A fitted model's guesses for materials that may not exist (not calculations):

With ML-r2SCAN, we obtain for amorphous SiO2/HfO2 with a mixed-oxide dipole layer (75% Lu, 25% Ga) (remark: a learned potential made the glass; this method failed a lab check; the HfO2 is largely crystalline) a change in threshold voltage of -0.17 V.

Calculations on amorphous Ge0.14As0.28Sb0.11Se0.47 with ML-r2SCAN+D3 (remark: a learned potential made the glass) yield an energy of formation of -0.1 eV/atom.

Calculations on a-SiO2-CaO-B2O3 (22.6 mol% CaO and 2.6 mol% B2O3, balance SiO2) with ML-r2SCAN+rVV10 (remark: a learned potential made the glass) yield a volumetric mass density of 2.5 g/cm^3.

With ML-r2SCAN+rVV10, we obtain for a triclinic Ca2V2O7(001)/hexagonal MoSe2(0001) stack (remark: this method failed a lab check) a work of interfacial separation of 0.3 J m-2.

With ML-r2SCAN, we obtain for F-doped Ag at 650 K a segregation free energy at grain boundaries (ΔF_seg) of -0.6 eV.

Calculations on the Ge(110)–VB2 interface with ML-r2SCAN with HSE06 band edges (remark: this method failed a lab check) yield a barrier height ΦBn of 0.5 eV.

With ML-r2SCAN+rVV10 with HSE06 band edges, we obtain for P21 HfZrO4(001) [ferroelectric hafnia (100)] on P-3m1 Ag2BaS2(0001) a barrier height for holes going from HfZrO4 to Ag2BaS2 of -3.1 eV.

Calculations on CuZn(110)/rutile-structured ZnF2(110) with ML-r2SCAN+rVV10 with HSE06 band edges yield a barrier height ΦBn of 1.3 eV.